Machine-learning estimates for known or invented materials (not calculations):

When Sc4MgGe2Se (P212121) is calculated with ML-DFT (r2SCAN), the lowest bulk plasmon energy is 15.8 eV. We ran ML-DFT (r2SCAN) on Au3Hf2Sc3 (Immm) and found that its lowest bulk plasmon energy is 13.0 eV.